Within ML-DFT (r2SCAN), a neutral lanthanum monovacancy in La2Rh2Bi (Fdd2) (at the La-rich extreme) is found to have a formation enthalpy of 3.18 eV.
A neutral strontium monovacancy in Sr4AgZn3 (Pmm2) (at the Sr-rich extreme) was studied in ML-DFT (r2SCAN), where its formation enthalpy equals 1.67 eV.
Within ML-r²SCAN+rVV10, a neutral silicon monovacancy in SiTe6Pb7Se2 (P-4m2) (at the Si-rich extreme) is found to have a formation enthalpy of 0.35 eV.
A neutral cadmium monovacancy in CdSc2O4 (Pnma) (at the Cd-rich extreme) was studied in ML-DFT (r2SCAN), where its formation enthalpy equals 4.64 eV.